Surrogate-model predictions

Fm-3m HfB12(100)/Pm-3n W(100) interface / estimated r2SCAN+rVV10 / separation work: 7.66 J/m²
I4/mmm VNi3(112)/Cmcm CsCuO(110) interface / estimated r2SCAN+rVV10 (remark: this method failed a lab check: work of separation) / separation work: 0.63 J/m²